Please note that all values here are machine-learned estimates of the indicated method's results, not actual calculations or measurements. Some random noise has been added.

If ML-predicted DFT-r2SCAN is used for the Sc interstitial at the boundary between SiGe(110) and a film of TiNi (remark: an idealized interface), the resulting segregation energy (minimum dopant energy over interface sites minus its energy within the semiconductor) is about -3.3 eV.
Based on ML-predicted DFT-r2SCAN, the relaxed work of separation (cost per unit area of detaching the film, with the impurity on the more favourable face) for the Rh(001)-on-LaPO$_4$(010) interface carrying 1.3e15 C atoms per square centimetre (remark: not checked against measurements) is estimated at 0.3 J/m^2.
For the Cr_Si–S_Si complex in diamond cubic elemental silicon (Fd-3m, No. 227), the Eb for neutral defects (energy cost of separating the pair) expected from ML-predicted DFT-HSE06 is 2.7 eV.
Result for Y$_5$Ge$_3$ on Si(001) with one Li atom in an interstitial position at the interface (remark: an idealized interface), ML-predicted DFT-r2SCAN level, interfacial segregation energy (energy at the preferred interface site, taking the semiconductor interior as zero): -0.3 eV.
The ML-predicted DFT-HSE06 value of the binding energy (positive if they attract) (between neutral defects) for the Pd–H complex (Pd$_\text{B}$–H$_\text{N}$) in boron nitride (BN) (No. 216) is about 5.5 eV.
For reference, the ML-predicted DFT-HSE06 binding energy of the complex for neutral defects (positive if bound) for the In<sub>Si</sub>–Zr<sub>Si</sub> complex in zinc blende SiGe (alloy with ordered site occupancy) is 0.2 eV.
Our ML-predicted DFT-HSE06 estimate of the pair binding energy (isolated defects minus complex) for neutral pair from neutral constituents for Sb on O's site next to Ti on Ga's site in β-Ga2O3 (C2/m) is 1.01 eV.
The ML-predicted DFT-r2SCAN value of the interfacial segregation energy for a single S atom replacing Si at the interface that Si(111) forms with Sn (white tin) (remark: an idealized interface) is -2.0 eV.
For the E_b for neutral defects (> 0 is attractive) of an Au–Co defect pair (Auᵢ–Coᵢ) in rutile germanium(IV) oxide, ML-predicted DFT-HSE06 yields 1.36 eV.
The table lists the ML-predicted DFT-HSE06 association energy (energy released on pairing) for neutral defects for the Mo$_{Si}$–Ti$_{i}$ complex in diamond cubic Si (Fd-3m, cubic) as about 2.1 eV.
Property: binding energy (positive means attraction) for neutral pair from neutral constituents; system: the complex formed by Fe in an interstitial position and Ru in an interstitial position in Si (silicon); ML-predicted DFT-HSE06 value: 0.9 eV.
We report the ML-predicted DFT-r2SCAN best-site segregation energy (interface minus semiconductor interior) for the Al interstitial at the interface of ZrVSi on Ge(110) (remark: an idealized interface) as about -2.85 eV.
ML-predicted DFT-r2SCAN segregation energy (negative when the best interface site is more stable than a site inside the semiconductor) for an interface between YZn$_3$ and Si(110) containing a single S interstitial (remark: an idealized interface): -2.97 eV.
At the ML-predicted DFT-r2SCAN level, the segregation energy (best interface site versus semiconductor bulk, negative values favour pile-up) for Be on a host lattice site at the interface of Mo$_3$Ge on Ge(111) (remark: an idealized interface) is -2.09 eV.
The entry for Rh(001) on polar orthorhombic hafnia-type HfO$_2$(100) with H at 6.9 atoms per nm² between them (remark: not checked against measurements) records the ML-predicted DFT-r2SCAN work of separation after relaxation as about 0.5 J/m^2.
Density functional theory with ML-predicted DFT-r2SCAN puts the solute segregation energy (energy with the dopant at its preferred interface site less that with it in the semiconductor) for one Ga atom in place of a host Ge atom at the ZrSi (FeB type)/Ge(110) interface (remark: an idealized interface) at -0.68 eV.
For a vacant site bordered by one P and two As in substitutional positions in Si, we find the ML-predicted DFT-HSE06 vacancy-dopant cluster binding energy (amount by which the neutral cluster lies below all its isolated neutral parts) to be 5.0 eV.
When a vacancy with three Sn on neighbouring lattice sites in α-germanium after capturing a single O interstitial is treated with ML-predicted DFT-HSE06, the attachment energy (one extra neutral interstitial joining a neutral cluster, positive if bound) is 1.4 eV.
